Estimates, from a fitted model

Each compound, then its ML-estimated band gap [eV]
HfTe₀.₁₃S₁.₈₇: 1.32
Ga0.4Al1.6O3: 7.46
K4Tl3Te2AsSe3: 1.23
Ba₀.₅Sr₀.₅CdAs₂O₇: 3.96
Gd₂Ti₂P₂O₅: 0.84
Mn₄SiS₂O₄: 3.62
Cs₂ZrF₄Br₂: 4.98
Gd₀.₉₉Y₀.₀₁CrO₃ (Pnma, no. 62): 3.24
K0.02Ag4.98Pb2O6: 1.08
GaCu₂SbS₄ (I4̄, no. 82): 1.73
Tl2Sn(HfS3)2: 1.37
RbCuBr₃: 1.73
CsTb₈.₇₃Ho₀.₂₇Cd₄Se₁₈: 1.87
Ga0.05In0.95P: 1.43
Ba₂GaPO₆: 5.34
Ca0.5SSn0.5: 1.58
LiLuO₂ (R3̄m, no. 166): 6.23
Li₅Al₀.₈Ga₀.₂Se₄ (P2₁/m, no. 11): 3.51
Sr₄LaO(NdO₃)₃: 4.86
Sr₂CaN₂: 1.82
Ga₁.₅₅Cu₀.₄₅S₂.₆₅: 2.48
Cd₀.₀₂Mg₀.₉₈O: 7.16
La₅Cu₆.₂₈Rh₀.₀₅Se₇O₄: 1.93
NaMnAs₀.₉₂P₀.₀₈: 0.91